LaInGa3AgIr (P4/mmm); ML-r²SCAN; imaginary part of the dielectric constant due to interband transitions at 3 eV 14.1
HfRhPdZn (Pm); ML-r²SCAN; imaginary part of the dielectric constant due to interband transitions at 3 eV 15.2
Ti5Sb (Cmmm); ML-r²SCAN; imaginary part of the dielectric constant due to interband transitions at 3 eV 15.6
Mg$_{3}$Zn$_{3}$Ni$_{2}$N (Fm$\bar{3}$m); ML-r²SCAN; imaginary part of the dielectric constant due to interband transitions at 3 eV 15.0
BaZnIrSb (I4/mmm); ML-r²SCAN+rVV10; imaginary part of the dielectric constant due to interband transitions at 3 eV 8.6
Mg$_{3}$Ir$_{12}$Sn (P4/mmm); ML-r²SCAN; imaginary part of the dielectric constant due to interband transitions at 3 eV 14.5
Cu$_{4}$Ni$_{4}$Sn$_{2}$As (P3m1); ML-r²SCAN; imaginary part of the dielectric constant due to interband transitions at 3 eV 11.1
Ba$_{2}$PtPd$_{3}$Sb$_{4}$ (P$\bar{4}$m2); ML-r²SCAN; imaginary part of the dielectric constant due to interband transitions at 3 eV 8.1
Li5Y11Al12Cu3Au5 (Amm2); ML-r²SCAN; imaginary part of the dielectric constant due to interband transitions at 3 eV 11.9
RhPt$_{3}$B (Immm); ML-r²SCAN; imaginary part of the dielectric constant due to interband transitions at 3 eV 10.6
Pd$_{9}$AuSn$_{2}$ (P4/mmm); ML-r²SCAN; imaginary part of the dielectric constant due to interband transitions at 3 eV 10.6
Nb$_{6}$CoSn (Cmmm); ML-r²SCAN; imaginary part of the dielectric constant due to interband transitions at 3 eV 19.8
CeZrTl$_{3}$ClF$_{8}$ (R$\bar{3}$m); ML-r²SCAN+rVV10; imaginary part of the dielectric constant due to interband transitions at 3 eV 0.376
Y$_{2}$Ni$_{3}$Ag$_{6}$ (P$\bar{6}$2m); ML-r²SCAN; imaginary part of the dielectric constant due to interband transitions at 3 eV 9.7
GaB2H2Pd2Rh6 (Cm); ML-r²SCAN; imaginary part of the dielectric constant due to interband transitions at 3 eV 11.9
Sc$_{8}$Cu$_{9}$Ni$_{3}$B$_{24}$ (Cm); ML-r²SCAN; imaginary part of the dielectric constant due to interband transitions at 3 eV 12.2
Nb2SnMo4W4 (P1); ML-r²SCAN; imaginary part of the dielectric constant due to interband transitions at 3 eV 23.3
Sr7Y3MgTe7Rh22Pb28 (R-3m); ML-r²SCAN; imaginary part of the dielectric constant due to interband transitions at 3 eV 13.6
CaHf$_{3}$S$_{6}$ (I4$_{1}$/amd); ML-r²SCAN+rVV10; imaginary part of the dielectric constant due to interband transitions at 3 eV 3.07
Ta$_{2}$PtC$_{2}$ (I4/mmm); ML-r²SCAN; imaginary part of the dielectric constant due to interband transitions at 3 eV 13.3
YPd$_{7}$Ge$_{2}$ (I4/mmm); ML-r²SCAN; imaginary part of the dielectric constant due to interband transitions at 3 eV 13.5
La$_{4}$NiY$_{12}$ (Im$\bar{3}$m); ML-r²SCAN; imaginary part of the dielectric constant due to interband transitions at 3 eV 8.9
Y$_{2}$IrZn$_{16}$ (P6$_{3}$/mmc); ML-r²SCAN; imaginary part of the dielectric constant due to interband transitions at 3 eV 16.9
Y$_{2}$CaIr$_{3}$Si$_{4}$ (P$\bar{4}$m2); ML-r²SCAN; imaginary part of the dielectric constant due to interband transitions at 3 eV 8.9